Neural-network predictions for known or invented materials:

We ran ML-r²SCAN+rVV10 on Ce1 Cs3 La3 S8 in R-3m, rhombohedral and found that its VB1–VB2 splitting is 0.004 eV.
When HfW2O8 in P-3m1 is calculated with ML-r²SCAN+rVV10, the VB1–VB2 splitting is 0.001 eV.
We ran ML-r²SCAN+U on Ca1 Li12 Ni5 O22 Si3 in C2/m, monoclinic and found that its VB1–VB2 splitting is 0.079 eV.
When K2NaCo(CN)6 in P21/c is calculated with ML-DFT (r2SCAN), the VB1–VB2 splitting is 0.000 eV.
We ran ML-DFT (r2SCAN) on ZnAg2GeP2O9 in Pm and found that its VB1–VB2 splitting is 0.061 eV.
When Ca3 O12 Sc2 Si3 in Ia-3d, cubic is calculated with ML-DFT (r2SCAN), the VB1–VB2 splitting is 0.003 eV.
When C₅H₅O₄Cl in P-1, triclinic is calculated with ML-r²SCAN+rVV10, the VB1–VB2 splitting is 0.089 eV.
When As1 Ca2 Mg1 P1 in Cmc2₁, orthorhombic is calculated with ML-r²SCAN+rVV10, the VB1–VB2 splitting is 0.058 eV.
We ran ML-DFT (r2SCAN) on SmAgS2 in I41md and found that its VB1–VB2 splitting is 0.001 eV.
We ran ML-DFT (r2SCAN) on FrLaCr2O8 in P-3m1 and found that its VB1–VB2 splitting is 0.004 eV.
When Cr1 F3 K1 O2 in Imma, orthorhombic is calculated with ML-DFT (r2SCAN), the VB1–VB2 splitting is 0.034 eV.
When C5 F13 N3 O4 S1 in P-1, triclinic is calculated with ML-r²SCAN+rVV10, the VB1–VB2 splitting is 0.012 eV.
We ran ML-r²SCAN+rVV10 on Au2 B6 H6 N4 Sn1 in C2/c, monoclinic and found that its VB1–VB2 splitting is 0.396 eV.
When Ba3 In1 Se6 Y1 in P1, triclinic is calculated with ML-r²SCAN+rVV10, the VB1–VB2 splitting is 0.007 eV.
We ran ML-r²SCAN+U on Al2 Co1 La3 O9 in P-3m1, trigonal and found that its VB1–VB2 splitting is 0.001 eV.
When Ag1 Al2 As1 S6 in P31c, trigonal is calculated with ML-DFT (r2SCAN), the VB1–VB2 splitting is 0.006 eV.
We ran ML-DFT (r2SCAN) on B3 K1 O6 Sr1 in C222₁, orthorhombic and found that its VB1–VB2 splitting is 0.007 eV.
When Ge3 P2 Ru1 in P1, triclinic is calculated with ML-DFT (r2SCAN), the VB1–VB2 splitting is 0.237 eV.
When Ca1 F4 Zn1 in P2₁/c, monoclinic is calculated with ML-DFT (r2SCAN), the VB1–VB2 splitting is 0.003 eV.
When Cd1 Co1 H6 Rb1 in P312, trigonal is calculated with ML-DFT (r2SCAN), the VB1–VB2 splitting is 0.011 eV.
We ran ML-DFT (r2SCAN) on Ba1 Mo1 O6 Ta2 in C2/c, monoclinic and found that its VB1–VB2 splitting is 0.209 eV.
When Cr1 S7 Sb3 Sn1 in P2₁/m, monoclinic is calculated with ML-r²SCAN+rVV10, the VB1–VB2 splitting is 0.149 eV.
We ran ML-DFT (r2SCAN) on Ga1 K1 S3 Tl2 in Pnma, orthorhombic and found that its VB1–VB2 splitting is 0.008 eV.
We ran ML-DFT (r2SCAN) on Dy2PtS5 in Pnma and found that its VB1–VB2 splitting is 0.010 eV.
We ran ML-DFT (r2SCAN) on As1 Cu1 N2 in Pna2₁, orthorhombic and found that its VB1–VB2 splitting is 0.001 eV.
We ran ML-r²SCAN+rVV10 on Y₂H₁₈C₂₃O₁₃ in Cm, monoclinic and found that its VB1–VB2 splitting is 0.105 eV.
When InO4H10F6 in P21/c is calculated with ML-r²SCAN+rVV10, the VB1–VB2 splitting is 0.000 eV.
We ran ML-DFT (r2SCAN) on Cu1 K1 Lu2 S4 in P-1, triclinic and found that its VB1–VB2 splitting is 0.142 eV.
We ran ML-DFT (r2SCAN) on CaZr(NO3)2 in R-3 and found that its VB1–VB2 splitting is 0.022 eV.
We ran ML-DFT (r2SCAN) on Pb2Mn3O8 in C2/m and found that its VB1–VB2 splitting is 0.610 eV.
When HgPdS2 in C2/c is calculated with ML-r²SCAN+rVV10, the VB1–VB2 splitting is 0.071 eV.
When Br1 Cl2 Cu2 Tl1 in P2₁/m, monoclinic is calculated with ML-r²SCAN+rVV10, the VB1–VB2 splitting is 0.004 eV.